Estimates, from a fitted model

For each compound: ML-estimated forbidden gap [electronvolts]; ML-estimated H_V [GPa]; ML-estimated heat conductivity [W/(m K)]; ML-estimated modulus of rigidity [GPa]
InAs0.03Sb0.97 = 0.17 2.62 8.5 22
Zn2In2Se5 = 1.98 1.94 2.01 19
MgS0.2Te0.8 [F-43m, no. 216] = 3.41 1.25 3.50 14
Nb7Cu3O19 = 1.70 7.5 2.33 50
FeBrCl = 3.57 1.12 2.11 12
Cd0.07SnHg6.93P4Br6 = 1.85 1.10 0.50 12
Cs4BiAs3O7 = 2.94 2.07 0.74 13
InGaTe3 = 1.06 2.07 0.93 14
CeP5 [P2_1/m, no. 11] = 0.48 4.94 3.76 30
Nd1.95Er0.05Hf2O7 [Fd-3m, no. 227] = 5.01 12.0 1.89 90
As0.01InP0.99 = 1.36 4.81 37.0 34
HNdAs4O12 = 4.75 5.5 3.08 34
AlB0.94Co0.06O3 = 4.74 14.8 15.6 130
Al0.7In0.3N = 3.69 13.1 19.8 100
POsO = 1.66 17.8 19.9 160
MoSe1.4Te0.6 = 1.36 2.98 14.5 33
RbFeTe2 = 0.58 0.93 1.85 9
Fe1.9In0.1Se4Si = 0.86 2.54 1.86 20
LaV0.8Sb0.2O3 = 1.09 9.2 2.61 69
Mg2.88Mn0.12V2Si3O12 = 2.58 12.7 5.0 76
La3FeTeO5 = 1.23 5.1 2.60 43
Lu0.4Dy0.6VO4 = 3.63 6.9 6.6 53
K2PtC4O4 = 2.83 2.38 2.51 11
Y2MnGeO6 [P2_1/c, no. 14] = 3.41 8.7 3.07 74